Estimates for ideal, clean interfaces

film of c-BN(110) on lanthanum nitride (100) by ML-estimated r²SCAN+rVV10 → work of separation 1.6 J/m^2
film of PtCoO2(01-12) on tin(101) by ML-estimated r²SCAN+rVV10 → work of separation 1.7 J/m^2